Rough figures, taken from calculations and perturbed at random.

In this work, the binding energy (positive if they attract) (between neutral defects) for B on Si's site next to interstitial Na in alpha-quartz SiO2 (P3221) at the approximate HSE level is about 6.5 eV.
The approximate HSE binding energy (positive if they attract) (between neutral defects) for the complex formed by a Mg-on-Ga substitution and a S-on-N substitution in wurtzite gallium nitride is 3.67 eV.
Modelling the complex formed by an Al-on-Ga substitution and a vacant Ga site in IGZO (P2/m, monoclinic, ordered alloy structure) (remark: the host may rearrange around Al_Ga–v_Ga(0); Al_Ga–v_Ga can rearrange into a lower defect; the host may rearrange around v_Ga(0); v_Ga can rearrange into a lower defect) with approximate HSE, one finds that the binding energy (positive if they attract) (between neutral defects) is about -0.18 eV.
According to approximate HSE, the binding energy (positive if they attract) (between neutral defects) for the complex formed by a La-on-Zr substitution and a Nb-on-Zr substitution in monoclinic zirconia (P2₁/c, monoclinic) equals 2.9 eV.
For the complex formed by a Zr-on-Hf substitution and H in an interstitial position in monoclinic hafnium oxide, the approximate HSE binding energy (positive if they attract) (between neutral defects) is about 0.85 eV.
The approximate HSE number for the binding energy (positive if they attract) (between neutral defects) of Hf on Y's site next to interstitial H in cubic Y2O3 (Ia-3) is about 3.87 eV.
For Lu on Hf's site next to interstitial Cu in monoclinic HfO2 (P21/c), the binding energy (positive if they attract) (between neutral defects) at the approximate HSE level of theory is about 4.43 eV.
We report the approximate HSE binding energy (positive if they attract) (between neutral defects) for the complex formed by a Ge-on-La substitution and a vacant La site in A-lanthanum oxide (remark: the host may rearrange around Ge_La–v_La(0); Ge_La–v_La can rearrange into a lower defect; the host may rearrange around v_La(0)) as 3.51 eV.
Within approximate HSE, the binding energy (positive if they attract) (between neutral defects) for the complex formed by B on a lattice site and Si on a lattice site in carbon (Fd3̄m, cubic) comes to 0.22 eV.
The approximate HSE prediction for the binding energy (positive if they attract) (between neutral defects) of S on N's site next to Sc on Ga's site in wurtzite GaN (P63mc) is about 0.28 eV.
